AgCd2GaTe4 (silver cadmium gallium telluride) (I-42m), V_Te^×, at the Te-rich extreme by ML-r2SCAN+rVV10 → formation energy 2.51 eV
Y2Hf4SnSe12 (yttrium hafnium tin selenide) (P-31m) by ML-r2SCAN+rVV10 → bulk modulus 32.5 GPa
amorphous SiO2/HfO2 with a mixed-oxide dipole layer (50% Te, 50% V) by ML-r2SCAN meta-GGA (remark: a learned potential made the glass; this method failed a lab check; the HfO2 is largely crystalline) → threshold shift -0.665 V
Ru2AuZn (P4/mmm) by ML-r2SCAN meta-GGA → bulk modulus 211 GPa
Mg2InGaO5 (magnesium indium gallium oxide) (P6_3/mmc) by ML-GW (G0W0@r2SCAN) → estimated band gap 4.47 eV
ZnAl6SiP8 (P3m1) by ML-r2SCAN+rVV10 → mean linear thermal expansion at 300 K 3.8 ppm/K
Ru-Ni compound RuNi4 (R-3m) by ML-r2SCAN meta-GGA → formation energy 0.10 eV/atom
Hf4GeC2S (P-6m2) by ML-r2SCAN meta-GGA → estimated band gap 0.00 eV
Mg-Zn-Cr-Mo compound Mg5Zn3Cr3Mo (P-6m2), (20-21) face by ML-r2SCAN meta-GGA → work function 3.78 eV
Na5CuO2Te (Pnma) by ML-r2SCAN meta-GGA → shear modulus 17.5 GPa
monolayer arsenene on AuAl2(111) by ML-r2SCAN+rVV10 → unrelaxed work of separation 0.78 J/m²
ZrO2/BaTa interface by ML-r2SCAN meta-GGA (remark: a learned potential made the glass) → unrelaxed work of separation 2.66 J/m²
Mn-Rh-Zn compound MnRh4Zn3 (P4/mmm) by ML-r2SCAN meta-GGA → estimated band gap 0.00 eV
Nb2VGe2Te5Se2 (P4/nmm) by ML-r2SCAN+rVV10 → shear modulus 31.0 GPa
HfIrGe (hafnium iridium germanide) (Pnma), (210) face by an ML model of the study of adsorption in HSE06+D4 (starting from r2SCAN's structures) → adsorption energy of F by HSE06+D4 -1.76 eV
Al3TlAg3S9 (aluminum thallium silver sulfide) (Cmc2_1) by ML-r2SCAN meta-GGA → estimated band gap 0.00 eV
Zr8MoWN8 (zirconium molybdenum tungsten nitride) (P-43m) by ML-r2SCAN meta-GGA → shear modulus 148 GPa
Sn3Sc4O9 (tin scandium oxide) (R3), V_O^×, at the O-rich extreme by ML-r2SCAN meta-GGA → formation energy 5.20 eV
Sr2MgMoO6 (strontium magnesium molybdenum oxide) (I4/m), (101) face, from the bulk band edges by ML-r2SCAN meta-GGA → ionization energy 4.48 eV
amorphous Si66La26Al8 oxynitride with 10% N by ML-r2SCAN+rVV10 (remark: a learned potential made the glass) → density 3.70 g/cm³
a-Al0.47La0.46Ti0.07O0.767N0.512 by ML-r2SCAN meta-GGA (remark: a learned potential made the glass) → formation energy -2.52 eV/atom
Pm-3m SrTiO3(110) on P63/mmc Al5C3N(0001) by ML-r2SCAN+rVV10 with HSE06 band edges → valence offset (film less substrate) -2.67 eV
film of tetragonal Ba2SnO4(001) on trigonal CaMg2N2(10-11), fit 3 by ML-r2SCAN+rVV10 (remark: this method failed a lab check) → work of separation 0.85 J/m²
Pt-Sn compound Pt3Sn2 (P6_3/mmc) by ML-r2SCAN meta-GGA → estimated band gap 0.00 eV
CsFeMo2S8 (cesium iron molybdenum sulfide) (P-3) by ML-r2SCAN+U → shear modulus 14.6 GPa
amorphous 26.6B2O3·43TiO2·20.3HfO2·10.1GeO2 by ML-r2SCAN+rVV10 (remark: a learned potential made the glass) → density 4.18 g/cm³
Sr-Ca-Mg compound SrCa8Mg8 (R3), (3-1-21) face by ML-r2SCAN meta-GGA → surface energy 0.60 J/m2
FeOBr (Pmmn) by ML-HSE06 hybrid DFT → estimated band gap 2.32 eV
NaBa2Sr2SiS4 (P-4) by ML-r2SCAN meta-GGA → estimated band gap 1.27 eV
Ca3Y2O5S (P4/mmm), V_Ca migration, ion charge: 2, path: the easiest by ML-HSE06 on a learned potential's paths → migration barrier 1.09 eV
amorphous 24.2In2O3·37.3SnO2·19.9ZnO·18.6HfO2 by ML-r2SCAN+rVV10 (remark: a learned potential made the glass) → density 7.08 g/cm³
Li2MgSi (F-43m), Al on Si's site by ML-r2SCAN with HSE06 band edges (remark: further charges may be stable) → transition level above valence band (0/-1) 0.01 eV